Learned estimates of DFT results for possibly hypothetical materials (not simulated directly):

Calculations on a neutral missing Cd atom in Cd10MoSe11S2 (space group P1) (at the Cd-rich extreme) with ML-r2SCAN+rVV10 yield a formation enthalpy of 2.6 eV.
With ML-r²SCAN, we obtain for a neutral Mg vacancy in NiMg3 (space group P42/mnm) (Mg-rich) a formation enthalpy of 1.4 eV.
With ML-r²SCAN, we obtain for a neutral C vacancy in GaRh3C (space group Pm-3m) (C-rich) a formation enthalpy of -0.6 eV.
With ML-r²SCAN, we obtain for a neutral missing Mg atom in MgCo7SiGe4 (space group Cmcm) (at the Mg-rich extreme) a formation enthalpy of 1.6 eV.